Machine-learning estimates, not calculations

[ML-estimated r2SCAN+rVV10] I4/mmm zirconium trialuminide (001)/I41/amd Mg2NF(001) junction (remark: this method failed a lab check: work of separation): ideal work of separation (W_sep) = 2.04 J/m^2
[ML-estimated r2SCAN+rVV10] P42/nmc hafnium oxide (001)/Cmcm calcium sulfate (010) junction: ideal work of separation (W_sep) = 0.63 J/m^2
[ML-estimated r2SCAN+rVV10] P2/c indium tantalate (010)/P-421m barium tritelluride (001) junction: ideal work of separation (W_sep) = 0.39 J/m^2
[ML-estimated r2SCAN+rVV10] P63/mmc Al5C3N(0001)/R-3m Ca2PI(0001) junction: ideal work of separation (W_sep) = 0.21 J/m^2
[ML-estimated r2SCAN+rVV10] interface between CuAu(101) and N-terminated antiperovskite-structured Ti3AlN(111) (remark: this method has passed no lab check, and failed one on pairs that react): separation work = 2.44 J/m^2
[ML-estimated r2SCAN+rVV10] Fm-3m palladium(111)/P63/mmc yttrium fluorosulfide (0001) junction (remark: this method failed a lab check: work of separation): ideal work of separation (W_sep) = 0.62 J/m^2
[ML-estimated r2SCAN+rVV10] Pmn21 tantalum iridium telluride (001)/P63/mmc copper(II) sulfide (0001) junction: ideal work of separation (W_sep) = 0.84 J/m^2
[ML-estimated r2SCAN+rVV10] I4/mmm Ca4P2O(001) on Pnma PbCl2(001): ideal work of separation (W_sep) = 0.61 J/m^2
[ML-estimated r2SCAN+rVV10] P-6m2 tantalum nitride (10-10)/Pnma platinum silicide (100) junction: ideal work of separation (W_sep) = 1.9 J/m^2
[ML-estimated r2SCAN+rVV10] Cmcm scandium monogermanide (111)/F-43m gallium nitride (110) junction (remark: this method failed a lab check: work of separation): ideal work of separation (W_sep) = 2.58 J/m^2
[ML-estimated r2SCAN+rVV10] Pn-3m SiC2N4(100)/Pmn21 AgCd2GaS4(100) junction: ideal work of separation (W_sep) = 1.34 J/m^2
[ML-estimated r2SCAN+rVV10] Imma zinc orthostannate (100) [spinel (110)]/F-43m ScNiSb(110) junction: ideal work of separation (W_sep) = 2.42 J/m^2
[ML-estimated r2SCAN+rVV10] Fm-3m Al(100) on Cmcm YGe3(001): ideal work of separation (W_sep) = 1.75 J/m^2
[ML-estimated r2SCAN+rVV10] Fm-3m gold(100)/P-3m1 lanthanum oxyselenide (01-11) junction (remark: this method failed a lab check: work of separation): ideal work of separation (W_sep) = 0.94 J/m^2
[ML-estimated r2SCAN+rVV10] P63/mmc ruthenium(10-10)/Cmc21 Cs2Se3(010) junction (remark: this method failed a lab check: work of separation): ideal work of separation (W_sep) = 1.52 J/m^2
[ML-estimated r2SCAN+rVV10] P6/mmm YGa2(0001) on Fm-3m ThGe(100): ideal work of separation (W_sep) = 1.95 J/m^2